Machine-learning estimates for possibly hypothetical materials (not simulated directly).

compound	space group	system	theory	remark	result
SrTa2O3(PO4)2	Pmm2	(110) surface, from the bulk band edges	ML-hybrid DFT (HSE06)	-	E_vac − E_VBM 9.12 eV
amorphous Hf79Ni21 oxide	-	-	ML-r²SCAN+rVV10	a learned potential made the glass	modulus of elasticity 145 GPa
B1 Ba1 Br1 F4	P-1	-	ML-DFT (r2SCAN)	-	CBM effective mass 0.54 mₑ
CuPd (110) bonded to C (111) (diamond structure)	-	-	ML-r²SCAN+rVV10 with HSE06 band edges	-	n-SBH 3.86 eV
a-SiPON (34.8 at.% Si, 4.3 at.% P, 21.9 at.% O and 39 at.% N)	-	-	ML-r²SCAN with HSE06's shift	a learned potential made the glass; this method failed a lab check	predicted Tauc gap 4.92 eV
TiNi/AlGaN2 (000-1) Schottky contact	-	-	ML-DFT (r2SCAN)	-	γ_int -0.76 J/m^2
Lu2O3 on top of InP	-	-	ML-r²SCAN with hybrid band edges	a learned potential made the glass; this method failed a lab check	conduction band offset (CBO, Lu2O3 relative to InP) 2.28 eV
amorphous Ga74Si21Sr5 oxynitride with 37% N	-	-	ML-DFT (r2SCAN)	a learned potential made the glass	ΔE_f -1.83 eV/atom
Ga6 Pd4 Sn3 Sr6 Zr3	C2/m	-	ML-DFT (r2SCAN)	-	bulk modulus 57 GPa
tetragonal Ti5Se4 (100) contact to monoclinic HfZrO4 (001) [ferroelectric hafnia (100)]	-	-	ML-r²SCAN+rVV10 with HSE06 band edges	this method failed a lab check	n-SBH 1.10 eV
amorphous Hf69Si16Mo15 oxide	-	-	ML-r²SCAN+rVV10	a learned potential made the glass	energy of formation -3.34 eV/atom
H7 Ni8	Fm-3m	(111)-oriented surface	ML-BEEF-vdW, on RPBE's structures	-	energy of adsorption E_ad of hydrogen at the BEEF-vdW level -0.37 eV
Ca3 Pd1	Pnma	neutral point defect V_Pd, Pd-rich	ML-DFT (r2SCAN)	-	defect formation enthalpy ΔH_f 1.82 eV
amorphous Ta75Zn25 oxide	-	-	ML-DFT (r2SCAN)	a learned potential made the glass	DC dielectric constant 18.2
BaZnF4	Cmcm	(100) surface, from the bulk band edges	ML-DFT (r2SCAN)	-	E_vac − E_VBM 6.45 eV
Cl1 Cu2 S1	I-42d	(110)-oriented surface	ML-r²SCAN+rVV10	-	surface energy σ 0.42 J/m^2